Estimates, from a fitted model

# ML-estimated Debye temperature [K]; ML-estimated volume per atom [Å^3]; ML-estimated microhardness [gigapascals]; ML-estimated thermal conductivity [W m⁻¹ K⁻¹]
Sr2Ni0.99Zn0.01O3 430 14.5 6.7 3.2
Sr2Zn0.02Cu0.98O3 (Immm) 440 14.5 6.3 2.9